Surrogate-model predictions

ML-HSE gives the complex formed by the F interstitial and Sn substituting for Ga in GaN a binding energy (positive if they attract) (Sn_Ga(+1) + F_i(-1) → Sn_Ga–F_i(0)) of 0.62 eV. ML-estimated HSE gives the complex formed by Cd substituting for Hf and Ca substituting for Hf in m-HfO2 (remark: shallow levels aren't counted) a transition level above valence band (-2/-4) of 2.06 eV. ML-predicted HSE gives the complex formed by vanadium substituting for Si and K substituting for C in 4H-SiC a binding energy (positive if they attract) (K_C(0) + vanadium_Si(0) → K_C–vanadium_Si(0)) of 2.17 eV. ML-estimated HSE gives Al on Ga's site next to Zn on Ga's site in zinc-blende GaP (F-43m) a binding energy (positive if they attract) (Al_Ga(0) + Zn_Ga(-1) → Al_Ga–Zn_Ga(-1)) of 0.01 eV.